Wherever a method is named below, the value is a machine-learned estimate of what it would give, not a calculation or measurement. Some random noise has been added.

Within the ML-HSE06 approximation, the pair binding energy (neutral pair from neutral constituents, > 0 is attractive) for the nickel–tin complex (Ni$_{i}$–Sn$_{Si}$) in zinc-blende SiGe (ordered alloy phase) takes the value 0.0 eV.
At the ML-r²SCAN level, the segregation energy (negative when the best interface site is more stable than a site inside the semiconductor) for the titanium interstitial at the interface of Si (110) with an overlayer of Sc2Pt (remark: an idealized interface) is -1.6 eV.
At the ML-HSE06 level, the binding energy (positive if they attract) (between neutral defects) for the (Mo_i + Ba_Si) complex in Si is about 2.8 eV.
Evaluating the dopant segregation energy for substitutional selenium at the interface between Ta and Ge (001) (remark: an idealized interface) with ML-r²SCAN gives about -2.46 eV.
The binding energy (neutral defects, > 0 is attractive) for a Ca–F defect pair (Ca_B–Fᵢ) in h-boron nitride, according to ML-HSE06, is about 2.16 eV.
In this work, the trapping energy (energy released when the neutral cluster binds one more neutral interstitial) for the complex formed when the chlorine interstitial joins the Zn4V cluster in Si at the ML-HSE06 level is 5.3 eV.
